Rough figures, taken from calculations and perturbed at random

approximate HSE06 gives one Ca atom in place of a host Hf atom paired with the Lu_Hf substitutional defect at nearest-neighbour distance in monoclinic HfO2 in P21/c (remark: the host may rearrange around Ca_Hf–Lu_Hf(0); the host may rearrange around Ca_Hf–Lu_Hf(-1)) a (0/-1) level measured from the valence band maximum of 0.61 eV.